Formula	Space group	Case	Method	Remark	Result
Tl2BeF4(001) on top of AlN(11-20)	-	-	ML-r²SCAN+rVV10 with HSE06 band edges	-	hole barrier from the film into the substrate -1.20 eV
amorphous Ga73B12Al15	-	-	ML-DFT-r2SCAN	a learned potential made the glass	volumetric mass density 5.34 g/cm3
La3Si	Cmcm	(010) surface	an ML model of the study of adsorption in HSE06 (starting from r²SCAN's structures)	-	HSE06 adsorption energy of CO -2.63 eV
VF4	R-3m	-	ML-DFT-r2SCAN	-	mh 16.1 mₑ